At the ML-r²SCAN level, an isolated V impurity in Sc in No. 191 shows a solution enthalpy referenced to the pure solute element of 0.61 eV.
According to ML-r²SCAN on a learned potential's paths, O migration by the vacancy mechanism in Au(SeO3)Cl in P-1 (charge: -2, path: the easiest) has a migration barrier of 0.80 eV.
According to ML-r²SCAN, Ba4Zn(CN2)4F2 in P21/c has a high-frequency dielectric constant ε∞ of 3.38.
According to ML-r²SCAN, the (11-20) surface plane of LiLa4NbTe2O7 in No. 186 has an IP of 3.77 eV.
According to ML-r²SCAN, the (11-20) surface plane of Ti4PdAgBa2 in No. 166 has an E_vac − EF of 2.76 eV.
According to ML-HSE06 + SOC, the In0.375Ga0.625As0.5625P0.4375/In0.625Ga0.375As0.5Sb0.5 interface, pseudomorphic on Ge(110) (remark: this method failed a lab check) has a conduction band offset Ec(In0.625Ga0.375As0.5Sb0.5) − Ec(In0.375Ga0.625As0.5625P0.4375) of -0.33 eV.
According to ML-r²SCAN+rVV10, RbK2AcI6 in R3 has a hole effective mass mp* of 7.9 m_e.
According to ML-HSE, amorphous Te53Ge20S14As13 (remark: a learned potential made the glass) has an estimated gap without tail states of 1.48 eV.
According to ML-r²SCAN, Fe4Ni4Ir in C2 has a plasma energy ħω_p of 4.36 eV.
According to ML-r²SCAN, the crystalline Re3W/amorphous HfSiO4 interface (remark: a learned potential made the glass; this method failed a lab check) has a gate electrode EWF of 4.60 eV.
According to ML-HSE, Ru3Ta2InGaSi in No. 139 has an estimated energy gap of 0.16 eV.
According to ML-r²SCAN+rVV10, Y3Br2Cl4F3 in No. 160 has an average electron effective mass of 1.99 m_e.
At the ML-r²SCAN level, amorphous Al2O3-GeO2-PbO (molar ratio 80.2:14.4:5.4) (remark: a learned potential made the glass) shows a static dielectric constant of 9.0.
According to ML-r²SCAN, Ti2Co5AlB2 in No. 127 has an estimated energy gap of 0.00 eV.
At the ML-r²SCAN+rVV10 level, the (1-21) surface of C22H24N4O8 in P-1 shows a surface energy of 0.16 J/m^2.
At the ML-r²SCAN level, Hf4BCS2 in P2/m shows an enthalpy of formation of -1.35 eV per atom.
At the ML-r²SCAN level, amorphous Sb32P12Se56 (remark: a learned potential made the glass) shows a static dielectric constant of 24.8.
At the ML-r²SCAN level, amorphous C54Ta36Sr10 oxide (remark: a learned potential made the glass) shows a static dielectric constant of 10.8.
According to ML-r²SCAN+rVV10, Cd2Pa2O7 in No. 65 has a shear modulus μ of 53 GPa.
According to ML-r²SCAN+rVV10, Fr6O(AsO4)Br in F-43m has an enthalpy of formation of -1.63 eV per atom.
According to ML-r²SCAN, CaSnS2 in P21/c has a high-frequency dielectric constant ε∞ of 8.8.
At the ML-r²SCAN level, RhSbS3 in No. 148 shows an electronic dielectric permittivity εel (r2SCAN meta-GGA) of 13.9.
According to ML-r²SCAN, an In/InGaP2(001) Schottky contact has an areal energy density of the interface of 0.34 J/m^2.
At the ML-r²SCAN level, CaAgYTe2S in No. 63 shows an enthalpy of formation of -1.49 eV per atom.
According to ML-HSE06 + SOC, the Ga0.625In0.375As/Cd0.5625Mg0.4375S0.25Se0.75 interface, pseudomorphic on InP(001) (remark: this method failed a lab check) has a valence band offset Ev(In0.375Ga0.625As) − Ev(Cd0.5625Mg0.4375S0.25Se0.75) of 1.32 eV.
At the ML-r²SCAN level, CuPd3Ge6P2 in No. 6 shows a bulk modulus B of 108 GPa.
According to an ML model of a dielectric-dependent hybrid + SOC, the Pb0.5Sr0.5ZrO3/KNbO3 interface, pseudomorphic on PbZrO3(001) (remark: this method failed a lab check) has a valence band offset Ev(Sr0.5Pb0.5ZrO3) − Ev(KNbO3) of 0.50 eV.
According to ML-r²SCAN+rVV10 with HSE06 band edges, P41212 Ti5Si4(001) on Ibam Na3AgO2(110) (remark: this method failed a lab check) has a φBn of 0.36 eV.
At the ML-r²SCAN level, the (0001) surface plane of Tb4YN3 in No. 160 shows a surface energy of 1.07 J/m^2.
At the ML-r²SCAN with HSE06's shift level, amorphous ZrO2–TiO2–BaO (59 mol% ZrO2, 21 mol% TiO2, 20 mol% BaO) (remark: a learned potential made the glass; this method failed a lab check) shows an estimated Tauc gap energy ET of 4.65 eV.
At the ML-r²SCAN+rVV10 level, Sr6PS4 in Cmcm shows an enthalpy of formation of -2.06 eV per atom.
According to ML-r²SCAN, MgNiIr2 in No. 44 has a bulk modulus B of 221 GPa.